C$_{22}$H$_{16}$Hg$_{3}$N$_{30}$S$_{6}$ (P-1) was studied in ML-r²SCAN+rVV10, where its effective hole mass equals 11 m_e.